{"formula": "a-Hf0.31Nb0.28Al0.27Ti0.14Ox", "xc": "ML-r2SCAN+rVV10", "remark": "a learned potential made the glass", "density [g/cm³]": 5.8}
{"formula": "Ti2Se", "sg": "P-31m", "xc": "ML-r2SCAN meta-GGA", "bulk modulus [GPa]": 132}
{"formula": "K2Se (110) [Fm-3m]/LaCuO2 (01-12) [R-3m] heterojunction", "xc": "ML-r2SCAN+rVV10 with HSE06 band edges", "valence offset (film less substrate) [eV]": 0.3}
{"formula": "ZrNi4Rh", "sg": "F-43m", "case": "(2 1 1) face", "xc": "ML-r2SCAN meta-GGA", "surface energy [J/m2]": 2.5}